Approximate values from a learned model for possibly hypothetical materials (not first-principles results)

ML-r²SCAN run on K2La2Co2SeF16 [Cc] finished: electron effective mass = 35 m_e
ML-r²SCAN run on SmBi2AsO8 [Pbcn] finished: electron effective mass = 0.6 m_e
ML-r²SCAN run on monoclinic LaPO₄ (lanthanum(III) phosphate) [P2₁/c] finished: electron effective mass = 20 m_e
ML-r2SCAN+rVV10 run on triclinic B₁₉H₁₅N₂P [P1̄] finished: electron effective mass = 7 m_e
ML-r2SCAN+rVV10 run on P2N7H12Cl [P-1] finished: electron effective mass = 0.5 m_e
ML-r2SCAN+rVV10 run on orthorhombic strontium aluminum arsenide Sr₃AlAs₃ [Pnma] finished: electron effective mass = 0.4 m_e
ML-r²SCAN run on cubic europium titanium oxide Eu₂Ti₂O₇ [Fd3̄m] finished: electron effective mass = 7 m_e
ML-r²SCAN run on tetragonal rubidium strontium niobium oxide RbSr₂Nb₃O₁₀ [P4̄c2] finished: electron effective mass = 0.5 m_e
ML-r²SCAN run on monoclinic Cs₂Te₂Se [Cc] finished: electron effective mass = 0.5 m_e
ML-r2SCAN+rVV10 run on monoclinic cesium rubidium gold chloride CsRbAuCl [Cm] finished: electron effective mass = 0.5 m_e
ML-r2SCAN+rVV10 run on Li3CeSb2 [P-3m1] finished: electron effective mass = 0.5 m_e
ML-r2SCAN+U run on orthorhombic CaTl₃Fe₃NiF₁₇ [Pmm2] finished: electron effective mass = 18 m_e
ML-r2SCAN+rVV10 run on monoclinic Al₅As₃S₃ [Cm] finished: electron effective mass = 0.4 m_e
ML-r2SCAN+rVV10 run on monoclinic Bi₂NbO₄Cl₃ [P2₁/m] finished: electron effective mass = 0.9 m_e
ML-r²SCAN run on tetragonal K₃B₆O₁₀Cl (KBOC) [I4̄2d] finished: electron effective mass = 0.6 m_e
ML-r2SCAN+rVV10 run on Ca6Sb3P [P21/c] finished: electron effective mass = 0.7 m_e
ML-r²SCAN run on monoclinic (SF₆)(F₂) [C2/c] finished: electron effective mass = 6 m_e
ML-r2SCAN+rVV10 run on Ni4H6N4O4 [P1] finished: electron effective mass = 5 m_e
ML-r²SCAN run on orthorhombic yttrium aluminum telluride YAlTe₃ [Pnma] finished: electron effective mass = 0.7 m_e
ML-r2SCAN+rVV10 run on tetragonal Ba₂Ca₂BiSbS [I4mm] finished: electron effective mass = 0.25 m_e
ML-r2SCAN+rVV10 run on rhombohedral K₂TlSbCl₆ [R3̄] finished: electron effective mass = 0.7 m_e
ML-r2SCAN, without spin-orbit coupling, over all directions run on tetragonal MgSiO₃ (magnesium metasilicate) [I4/mmm] finished: electron effective mass = 0.4 m_e
ML-r2SCAN+U run on trigonal strontium barium ruthenium oxide Sr₃BaRu₂O₉ [P3̄m1] finished: electron effective mass = 3 m_e
ML-r²SCAN run on trigonal strontium magnesium hydride SrMgH₄ [P3c1] finished: electron effective mass = 0.7 m_e
ML-r²SCAN run on Am4OBr6 [P63mc] finished: electron effective mass = 0.3 m_e
ML-r²SCAN run on orthorhombic calcium zinc hydride CaZnH₄ [Pnma] finished: electron effective mass = 0.8 m_e
ML-r2SCAN+U run on triclinic Sr₂Ca₄TaNb₂As₃Se₁₈ [P1̄] finished: electron effective mass = 1.6 m_e
ML-r2SCAN+rVV10 run on orthorhombic Bi₂SeS₂ [Immm] finished: electron effective mass = 0.18 m_e
ML-r²SCAN run on Na2Mg6AlGaO10 [Fm-3m] finished: electron effective mass = 0.4 m_e
ML-r2SCAN+rVV10 run on ZrH10N20O11 [P21] finished: electron effective mass = 20 m_e
ML-r2SCAN+rVV10 run on rhombohedral cesium sodium lanthanum bromide CsNaLa₂Br₈ [R3̄] finished: electron effective mass = 35 m_e
ML-r2SCAN+U+rVV10 run on triclinic SeBrCl₃ [P1̄] finished: electron effective mass = 1.8 m_e